Pb16BaZr15O48 [P1, no. 1] | ML-r²SCAN | formation enthalpy: -2.67 eV per atom
gallium triiodide (111) [Cmcm, no. 63] | ML-r2SCAN+rVV10 | E_surf: 0.14 J/m2